ML estimates for known or invented materials.

Formula & Symmetry & Functional & Result \\
\hline
CsMg4Sb2As & P4/mmm & ML-r²SCAN+rVV10 shifted to the HSE06 gap & onset of direct absorption at 10 per μm 2.8 eV \\
Fe$_{3}$B$_{7}$O$_{13}$N & F$\bar{4}$3c & ML-r²SCAN+U and HSE06 & largest clamped film e31f 0.4 C/m² \\
lithium lead fluoride LiPbF$_{3}$ & R3c & ML-r²SCAN shifted to the HSE06 gap & Abbe number 37 \\
SrAl2GaGe & I4mm & ML-r2SCAN meta-GGA & interband ε2 (2 eV) 24 \\